Li2ZnO2 (space group P2) by ML-r2SCAN+U and HSE06 => highest polar longitudinal frequency 717 cm-1
Ag5PdRh2F15 (space group Cm) by ML-r2SCAN => highest polar longitudinal frequency 601 cm-1
CuCdO2 (space group Pmc21) by ML-r2SCAN => highest polar longitudinal frequency 595 cm-1
ZnPtSeO6 (space group P42cm) by ML-r2SCAN => highest polar longitudinal frequency 776 cm-1
TlSbS3 (space group Pnma) by ML-r2SCAN and r2SCAN+rVV10 => highest polar longitudinal frequency 349 cm-1
ordered Al0.5In0.5As0.2P0.8 (space group C2) by ML-r2SCAN+rVV10 and r2SCAN => highest polar longitudinal frequency 456 cm-1
S4Sb2O15 (space group P1) by ML-r2SCAN and r2SCAN+rVV10 => highest polar longitudinal frequency 1395 cm-1
Sr2NdBiO6 (space group P-1) by ML-r2SCAN => highest polar longitudinal frequency 618 cm-1
PoHf3O8 (space group P21/m) by ML-r2SCAN => highest polar longitudinal frequency 783 cm-1
KDySiO4 (space group Pca21) by ML-r2SCAN => highest polar longitudinal frequency 1053 cm-1
LaMgAl3O7 (space group Cmme) by ML-r2SCAN => highest polar longitudinal frequency 971 cm-1
SnGeS2 (space group P21) by ML-r2SCAN and r2SCAN+rVV10 => highest polar longitudinal frequency 340 cm-1
Na3Al2PtF14 (space group P-1) by ML-r2SCAN and HSE06 => highest polar longitudinal frequency 747 cm-1
Fr2(OH)Cl (space group P21/m) by ML-r2SCAN and r2SCAN+rVV10 => highest polar longitudinal frequency 3263 cm-1
Cs2Rb4Be3B2P6 (space group P-4) by ML-r2SCAN and r2SCAN+rVV10 => highest polar longitudinal frequency 1092 cm-1
K2LiAlP2 (space group C2/m) by ML-r2SCAN and r2SCAN+rVV10 => highest polar longitudinal frequency 455 cm-1
C4Br4AgF4N2NbO (space group Cmce) by ML-r2SCAN and r2SCAN+rVV10 => highest polar longitudinal frequency 1978 cm-1
CeZr7O16 (space group Cmmm) by ML-r2SCAN => highest polar longitudinal frequency 745 cm-1
Ge2MoO7 (space group P-1) by ML-r2SCAN => highest polar longitudinal frequency 994 cm-1
Cs2NaU2AlSe8 (space group Fmm2) by ML-r2SCAN and r2SCAN+rVV10 => highest polar longitudinal frequency 394 cm-1
BaLa2WO7 (space group P21/c) by ML-r2SCAN and HSE06 => highest polar longitudinal frequency 785 cm-1
Al5BiP4 (space group P21) by ML-r2SCAN => highest polar longitudinal frequency 480 cm-1
BClO4 (space group Pnma) by ML-r2SCAN => highest polar longitudinal frequency 1412 cm-1
CaNa12H12 (space group C2/c) by ML-r2SCAN => highest polar longitudinal frequency 1051 cm-1